A fitted model's guesses for possibly hypothetical materials (not simulated directly).

Formula; Method; Remark; n-type barrier height [eV]
Cr3Si on SiGe(110); ML-r²SCAN with HSE06 band edges; this method failed a lab check; 0.61